Chevrel-phase Li$_2$Mo$_3$S$_4$
functional: ML-r²SCAN
energy of formation: -1.04 eV per atom

Hf in P63/mmc, dilute Pd solute
functional: ML-r²SCAN
heat of solution from its element: -0.31 eV